Learned estimates of DFT results

formula & symmetry & method & predicted VBM–CBM gap [eV] \\
\hline
Ba2Al2InCuS6 & C2/m & ML-DD-r2SCANH with spin-orbit coupling & 2.96 \\